A fitted model's guesses for real and hypothetical materials (not first-principles results)

According to ML-r2SCAN+rVV10, LuSeI (Pmmn) has an estimated direct gap Eg^dir of 2.58 eV.